Surrogate-model predictions for materials that may not exist.

Calculations on amorphous (In2O3)0.339(Ga2O3)0.236(HfO2)0.425 with ML-DFT (r2SCAN) (remark: a learned potential made the glass) yield a static dielectric constant ε0 of 15.7. Calculations on BiCuTiO4 [Pc] with ML-hybrid DFT (HSE06) yield an estimated energy gap of 2.35 eV. Calculations on a dilute solid solution of palladium in aluminum (Al) with ML-DFT (r2SCAN) yield an enthalpy of solution from the pure element of -1.48 eV. With ML-DFT (r2SCAN), we obtain for CaZn17In [R3m] an estimated energy gap of 0.00 eV.